Learned estimates of DFT results for known or invented materials (not simulated directly)

ML-r²SCAN+rVV10 gives amorphous Zn53W23Ge24 oxide (remark: a learned potential made the glass) a tensile modulus of 63 GPa.
ML-r²SCAN+rVV10 predicts that amorphous Y58La22Hf11Zr9 oxide (remark: a learned potential made the glass) has a tensile modulus of 108 GPa.
ML-r²SCAN+rVV10 gives amorphous Sb35P35Ta19Ca11 oxide (remark: a learned potential made the glass) a tensile modulus of 64 GPa.
ML-r²SCAN+rVV10 gives amorphous In54Si26Co20 oxide (remark: a learned potential made the glass) a tensile modulus of 94 GPa.
ML-r²SCAN+rVV10 predicts that Al–Li–Si–O glass (25.3 at.% Al, 9.3 at.% Li, 7.6 at.% Si and 57.8 at.% O) (remark: a learned potential made the glass) has a tensile modulus of 111 GPa.
ML-r²SCAN+rVV10 gives Hf–B–Al–O–N glass (23.6 at.% Hf, 8.4 at.% B, 6.1 at.% Al, 48.3 at.% O and 13.6 at.% N) (remark: a learned potential made the glass) a tensile modulus of 143 GPa.
ML-r²SCAN+rVV10 predicts that amorphous Ge51Sb11As4Te34 (remark: a learned potential made the glass) has a tensile modulus of 37 GPa.
ML-r²SCAN+rVV10 gives amorphous Ge32Sb4Se43As21 (remark: a learned potential made the glass) a tensile modulus of 26 GPa.
ML-r²SCAN+rVV10 predicts that amorphous Ge53In47 oxide (remark: a learned potential made the glass) has a tensile modulus of 88 GPa.
ML-r²SCAN+rVV10 gives amorphous Mo34Hf33Zr20Al13 oxide (remark: a learned potential made the glass) a tensile modulus of 94 GPa.
ML-r²SCAN+rVV10 gives Si–Ca–O glass (23.7 at.% Si, 14.5 at.% Ca and 61.8 at.% O) (remark: a learned potential made the glass) a tensile modulus of 69 GPa.
ML-r²SCAN+rVV10 gives Ta–Y–O glass (18 at.% Ta, 14.8 at.% Y and 67.2 at.% O) (remark: a learned potential made the glass) a tensile modulus of 104 GPa.
ML-DFT (r2SCAN) gives glassy FeMoPC (atomic ratio Fe:Mo:P:C = 80:4:14:2) (remark: a learned potential made the glass; the modulus is about 15% above a fully relaxed glass's) a tensile modulus of 148 GPa.
ML-r²SCAN+rVV10 gives Te–Pb–Bi–O glass (17.4 at.% Te, 11.2 at.% Pb, 10.1 at.% Bi and 61.2 at.% O) (remark: a learned potential made the glass) a tensile modulus of 33 GPa.
ML-r²SCAN+rVV10 predicts that GaZrGeSe glass (atomic ratio Ga:Zr:Ge:Se = 28:6:29:37) (remark: a learned potential made the glass) has a tensile modulus of 56 GPa.
ML-DFT (r2SCAN) gives glassy CoMoBP (atomic ratio Co:Mo:B:P = 64:3:5:28) (remark: a learned potential made the glass; the modulus is about 15% above a fully relaxed glass's) a tensile modulus of 177 GPa.
ML-r²SCAN+rVV10 gives Sn–Hf–O glass (29.7 at.% Sn, 3.7 at.% Hf and 66.7 at.% O) (remark: a learned potential made the glass) a tensile modulus of 131 GPa.
ML-r²SCAN+rVV10 predicts that GaSe glass (atomic ratio Ga:Se = 32:68) (remark: a learned potential made the glass) has a tensile modulus of 27 GPa.
ML-r²SCAN+rVV10 gives amorphous Al77Sr23 oxide (remark: a learned potential made the glass) a tensile modulus of 103 GPa.
ML-r²SCAN+rVV10 predicts that amorphous Ti81Nb17Bi2 oxide (remark: a learned potential made the glass) has a tensile modulus of 113 GPa.
ML-r²SCAN+rVV10 gives Y–Ge–Zr–Si–O glass (15.4 at.% Y, 9.7 at.% Ge, 7.5 at.% Zr, 3.2 at.% Si and 64.1 at.% O) (remark: a learned potential made the glass) a tensile modulus of 105 GPa.
ML-r²SCAN+rVV10 predicts that amorphous Al18Te64Se18 (remark: a learned potential made the glass) has a tensile modulus of 21 GPa.
ML-r²SCAN+rVV10 predicts that La–Hf–Al–Si–O–N glass (17.8 at.% La, 12.9 at.% Hf, 7.7 at.% Al, 2 at.% Si, 42.9 at.% O and 16.7 at.% N) (remark: a learned potential made the glass) has a tensile modulus of 103 GPa.
ML-r²SCAN+rVV10 predicts that La–Zr–O glass (33 at.% La, 5.8 at.% Zr and 61.2 at.% O) (remark: a learned potential made the glass) has a tensile modulus of 84 GPa.
ML-r²SCAN+rVV10 predicts that B–Al–Ti–O glass (17.1 at.% B, 15.5 at.% Al, 6.2 at.% Ti and 61.2 at.% O) (remark: a learned potential made the glass) has a tensile modulus of 90 GPa.
ML-r²SCAN+rVV10 predicts that CoPN glass (atomic ratio Co:P:N = 21:70:9, 2.769 g/cc) (remark: a learned potential made the glass) has a tensile modulus of 154 GPa.
ML-r²SCAN+rVV10 gives amorphous P56B30Ta14 at 1.798 g/cm³ (remark: a learned potential made the glass) a tensile modulus of 87 GPa.
ML-r²SCAN+rVV10 predicts that amorphous B31W41N28 at 1.638 g/cm³ (remark: a learned potential made the glass) has a tensile modulus of 171 GPa.
ML-DFT (r2SCAN) predicts that glassy FeAlB (atomic ratio Fe:Al:B = 72:12:16) (remark: a learned potential made the glass; the modulus is about 15% above a fully relaxed glass's) has a tensile modulus of 159 GPa.
ML-r²SCAN+rVV10 predicts that amorphous Ge33Al6Se61 (remark: a learned potential made the glass) has a tensile modulus of 22 GPa.
ML-DFT (r2SCAN) predicts that glassy CoFeZrP (atomic ratio Co:Fe:Zr:P = 72:13:6:9) (remark: a learned potential made the glass; the modulus is about 15% above a fully relaxed glass's) has a tensile modulus of 152 GPa.
ML-DFT (r2SCAN) predicts that amorphous Fe77Bi12B11 (remark: a learned potential made the glass; the modulus is about 15% above a fully relaxed glass's) has a tensile modulus of 104 GPa.